Task: estimate the ML-r2SCAN result for a neutral F vacancy in AlIrF6 in R-3 (F-rich).
Answer: E_f 5.06 eV

Task: estimate the ML-r2SCAN result for ZrMn4Fe4W in P31m.
Answer: Drude plasma energy ħΩ_p 1.81 eV

Q: What does ML-r²SCAN+U and HSE06 give for BiVO3F in P21/c?
A: The static dielectric constant ε_0 is 22.0.

Q: What does ML-r2SCAN give for high-temperature hexagonal BaAl2O4?
A: The effective mass of holes is 3.8 mₑ.

Task: estimate the ML-r²SCAN with HSE06 band edges result for a substitutional Sn impurity at the In site in InAl2BiSb2 in Imm2 (remark: further charges may be stable).
Answer: (+1/0) CTL above the VBM 0.99 eV

Q: What does ML-r2SCAN give for LaPtAl3 in Cm?
A: The Drude plasma energy ħΩ_p is 3.78 eV.

Task: estimate the ML-r2SCAN result for the (10-1) surface of Ca3WO6 in Cc.
Answer: specific surface energy 1.14 J/m²

Task: estimate the ML-r²SCAN with hybrid band edges result for a Ta0.8Hf0.2O2.4/MoS2 monolayer stack (remark: a learned potential made the glass; this method failed a lab check).
Answer: CBO (insulator relative to the semiconductor) 1.28 eV

Task: estimate the ML-r2SCAN result for a Rh4Ga2Zn(01-12) slab in R-3m.
Answer: specific surface energy 1.92 J/m²

Task: estimate the ML-r²SCAN+rVV10, without spin-orbit coupling, averaged at 300 K, over all directions result for Er3BeCrS7 in P21/c.
Answer: average effective mass of holes 1.11 mₑ

Q: What does ML-r2SCAN give for a La9Sc8Ni8As4Rh4(011) slab in Cmcm?
A: The work function φ is 3.01 eV.

Task: estimate the ML-r2SCAN result for RaZn4B2MoO11 in Cmcm.
Answer: average linear thermal expansion coefficient at 300 K 7.6 ×10⁻⁶ K⁻¹

Q: What does ML-r²SCAN+rVV10 with HSE06 band edges give for Zr(0001)/MoSe2 monolayer (remark: this method failed a lab check)?
A: The n-type barrier height is 0.72 eV.

Task: estimate the ML-r²SCAN+rVV10 with HSE06 band edges result for the Pt3Sn(111)–YF3(111) (β-YF3 type) interface.
Answer: n-type barrier height 4.79 eV

Q: What does ML-r2SCAN give for an ordered Cd0.5Hg0.25Zn0.25Te0.0625S0.9375(100) slab in Cm?
A: The specific surface energy is 0.37 J/m².

Q: What does ML-r²SCAN with HSE06 band edges give for As on O's site in Ca2PO3N in Pnma (in the growth that favours it most) (remark: further charges may be stable)?
A: The formation energy with the Fermi level at midgap is 3.29 eV.

Q: What does ML-r2SCAN give for Sc8Pb11 in Imm2?
A: The G is 24.3 GPa.

Q: What does ML-HSE06 + spin-orbit coupling give for Zn0.6875Cd0.3125Se/Ge on InP(001) (remark: this method failed a lab check)?
A: The CBO (second layer relative to the first layer) is -0.18 eV.

Task: estimate the ML-r2SCAN result for NbZn6AgMoPd2 in P4/mmm.
Answer: formation energy per atom -0.19 eV atom⁻¹

Task: estimate the ML-HSE06 result for Na2MgBr4 in Pbam.
Answer: clamped-ion dielectric permittivity ε(∞) 2.97

Task: estimate the ML-r2SCAN result for an In contact to β-Ga2O3(001).
Answer: specific interface energy γ_i 0.92 J/m²

Q: What does ML-r2SCAN give for Sc14MgHf in P4/mmm?
A: The formation energy per atom is 0.08 eV atom⁻¹.

Q: What does ML-r²SCAN+rVV10 with HSE06 band edges give for Sb on the S site in SrLaSbS in R3m (remark: further charges may be stable)?
A: The (0/-1) CTL above the VBM is 0.00 eV.

Q: What does ML-r²SCAN+U give for GdMnTeO6 in Cc?
A: The effective mass of holes is 5.9 mₑ.